Surrogate-model predictions

Task: estimate the estimated r2SCAN+rVV10 result for Pm-3m Ba3SnO(110) on Pna21 ZnSiN2(010) (remark: this method failed a lab check: work of separation).
Answer: work of separation 1.25 J/m²

Task: estimate the estimated r2SCAN+rVV10 result for Cu(111) on Ta₃N₅(110) (remark: this method failed its lab check).
Answer: work of separation 1.54 J/m²

Task: estimate the estimated r2SCAN+rVV10 result for a film of tetragonal Ta₂Ni(211) on HfO₂(011) (Pbca) (remark: this method failed a lab check: work of separation).
Answer: work of separation 2.45 J/m²

Task: estimate the estimated r2SCAN+rVV10 result for Be(0001) on Pt-ended PtCoO2(0001) (delafossite structure) (remark: this method has passed no lab check, and failed one on pairs that react).
Answer: work of separation 6.18 J/m²

Task: estimate the estimated r2SCAN+rVV10 result for Fm-3m ZrB12(100) on P-43m Cu3VS4(100) (remark: this method failed a lab check: work of separation).
Answer: work of separation 1.33 J/m²

Q: What does estimated r2SCAN+rVV10 give for P3121 IrGe4(10-10) on C2/c BiVO4(11-1) (remark: this method failed a lab check: work of separation)?
A: The work of separation is 0.88 J/m².

Q: What does estimated r2SCAN+rVV10 give for a film of cubic ErMg(100) on cubic Ta(110)?
A: The work of separation is 3.02 J/m².

Q: What does estimated r2SCAN+rVV10 give for a film of tetragonal Y₂BiO₂(001) on cubic InTe(100)?
A: The work of separation is 1.96 J/m².

Task: estimate the estimated r2SCAN+rVV10 result for a film of monoclinic TaSe₃(10-1) on cubic LaTe(100).
Answer: work of separation 1.12 J/m²

Task: estimate the estimated r2SCAN+rVV10 result for a film of orthorhombic ZrPtGe(001) on tetragonal Dy₂O₂Te(101) (remark: this method failed a lab check: work of separation).
Answer: work of separation 1.71 J/m²

Q: What does estimated r2SCAN+rVV10 give for a film of cubic TbAs(100) on orthorhombic Cu₂GeTe₃(010)?
A: The work of separation is 0.58 J/m².

Q: What does estimated r2SCAN+rVV10 give for a film of cubic FeNi₃(100) on hexagonal Ho(10-10)?
A: The work of separation is 3.84 J/m².